# A fitted model's guesses for real and hypothetical materials

[ML-r²SCAN with HSE06 band edges] FePS (P2₁/c), point defect F(S) (remark: further charges may be stable): donor level (+1/0) above E_v = 0.5 eV
[ML-hybrid DFT (HSE06)] Cd₃BeS₄ (I-42m), point defect Cdᵢ (remark: further charges may be stable): donor level (+1/0) above E_v = 2.4 eV
[ML-r²SCAN with HSE06 band edges] C₁₄H₁₈N₂O₃S (P-1), point defect F(S) (remark: further charges may be stable): donor level (+1/0) above E_v = 1.1 eV
[ML-hybrid DFT (HSE06)] Mg2CdO3 (P-3m1), O vacancy (remark: further charges may be stable): donor level (+1/0) above E_v = 2.6 eV
[ML-r²SCAN with HSE06 band edges] La₂MgS₄ (Pnma), point defect P(S) (remark: further charges may be stable): donor level (+1/0) above E_v = 1.2 eV
[ML-hybrid DFT (HSE06)] Ba₃Y₂O₆ (I4/mmm), point defect Y(Ba) (remark: further charges may be stable): donor level (+1/0) above E_v = 3.8 eV
[ML-hybrid DFT (HSE06)] KCu₃Zr₂O₆ (C2/m), point defect Oᵢ (remark: further charges may be stable): donor level (+1/0) above E_v = 0.7 eV
[ML-hybrid DFT (HSE06)] Pd2SiSe4 (I4/m), Se on Si's site (remark: further charges may be stable): donor level (+1/0) above E_v = 0.5 eV
[ML-r²SCAN with HSE06 band edges] GdTaO4 (P2/c), interstitial Ta (remark: further charges may be stable): donor level (+1/0) above E_v = 4.4 eV
[ML-hybrid DFT (HSE06)] LiTaO₂ (P6₃/mmc), point defect F(O) (remark: further charges may be stable): donor level (+1/0) above E_v = 1.5 eV
[ML-DD-RSH-CAM] Au₂O(SeO₃)₂ (Pba2), point defect Np(O) (remark: further charges may be stable): donor level (+1/0) above E_v = 2.6 eV
[ML-DD-RSH-CAM] Ca4SeS3 (Pm-3m), Nd on Se's site (remark: further charges may be stable; 4f levels left out): donor level (+1/0) above E_v = 2.8 eV
[ML-r²SCAN+rVV10 with HSE06 band edges] BaS (Cmcm), point defect V(S) (remark: further charges may be stable): donor level (+1/0) above E_v = 2.8 eV
[ML-r²SCAN with HSE06 band edges] SrCa4O5 (C2/m), N on O's site (remark: further charges may be stable): donor level (+1/0) above E_v = 1.1 eV
[ML-hybrid DFT (HSE06)] Li₂O₂ (P6₃/mmc), point defect Cl(O) (remark: further charges may be stable): donor level (+1/0) above E_v = 0.9 eV
[ML-hybrid DFT (HSE06)] anti-K2NiF4-type Ca₄Bi₂O, point defect Ge(O) (remark: further charges may be stable): donor level (+1/0) above E_v = 0.3 eV
[ML-DD-RSH-CAM] Ag₂CuReO₄Te (P2₁2₁2₁), point defect Zn(Cu) (remark: further charges may be stable): donor level (+1/0) above E_v = 1.9 eV
[ML-hybrid DFT (HSE06)] SeI₂O₆ (C2/c), point defect Oᵢ (remark: further charges may be stable): donor level (+1/0) above E_v = 0.9 eV
[ML-r²SCAN with HSE06 band edges] Ca₈B₅N₁₀Br (Imma), point defect V(Br) (remark: further charges may be stable): donor level (+1/0) above E_v = 2.7 eV
[ML-hybrid DFT (HSE06)] SnMgCu2S2Se2 (P-1), thulium atom occupying a copper lattice site (remark: further charges may be stable; 4f levels left out): donor level (+1/0) above E_v = 1.0 eV
[ML-hybrid DFT (HSE06)] Al₄C₂TeS (I-4), point defect Er(Al) (remark: further charges may be stable; 4f levels left out): donor level (+1/0) above E_v = 0.5 eV
[ML-hybrid DFT (HSE06)] Ag₂BaSnSe₄ (I-4), point defect La(Ba) (remark: further charges may be stable): donor level (+1/0) above E_v = 1.0 eV
[ML-r²SCAN+rVV10 with HSE06 band edges] Cu₂CdGeTe₂Se₂ (Fmm2), point defect In(Cd) (remark: further charges may be stable): donor level (+1/0) above E_v = 0.6 eV
[ML-r²SCAN+rVV10 with HSE06 band edges] Ba₂ScGaTe₅ (Cmc2₁), point defect F(Te) (remark: further charges may be stable): donor level (+1/0) above E_v = 1.1 eV